This document contains no calculations or measurements, only machine-learned estimates of what each named method would give. Some random noise has been added.

For a single Zn atom replacing Si at an interface site in the HfMo2/Si(110) stack (remark: an idealized interface), surrogate r2SCAN gives the best-site segregation energy as about -2.4 eV.
Surrogate r2SCAN segregation energy for substitutional P at the junction of ZrSi2 and Si(110) (remark: an idealized interface): about -0.7 eV.
This section concerns the Al-on-Si substitution at the interface that SiGe(110) forms with V3Si (remark: an idealized interface), whose interface segregation energy (lowest-energy interface site minus semiconductor bulk site) in surrogate r2SCAN is -0.63 eV.
For one Nb atom in an interstitial position at the interface between amorphous Ti0.8Zr0.2O2 and Ge(001) (remark: an idealized interface; a learned potential made the glass), the dopant segregation energy at the surrogate r2SCAN level of theory is -2.09 eV.
Surrogate r2SCAN puts the interfacial segregation energy (energy at the preferred interface site, taking the semiconductor interior as zero) for Be on the Si sublattice placed at the TaAl3-on-Si(001) interface (remark: an idealized interface) at -1.7 eV.
